Crystal	Symmetry	Theory	Ideal solar conversion efficiency of a 0.5 micron thick PV cell without phonon-assisted absorption [%]
Na3GaFe2O6	C2/m	ML-r²SCAN shifted to the HSE06 gap	0.5